Surrogate-model predictions

compound & symmetry & system & functional & remark & result \\
\hline
cubic BAs & F-43m, #216 & boron vacancy complexed with boron-site niobium & ML-DFT-HSE06 & shallow levels aren't counted & E_c − ε(0/-1) 0.9 eV \\
θ-Al2O3 & C2/m & Mg on Al's site next to Mn on Al's site & ML-estimated DFT-HSE06 & shallow levels aren't counted & E_c − ε(0/-1) 4.24 eV \\
α-quartz SiO2 & - & oxygen vacancy complexed with silicon-site tin & ML-DFT-HSE06 & shallow levels aren't counted & E_c − ε(-1/-2) 0.29 eV \\
wurtzite AlN & - & aluminum-site manganese complexed with aluminum-site manganese & ML-predicted DFT-HSE06 & - & E_b (> 0 is attractive) for neutral defects 0.52 eV \\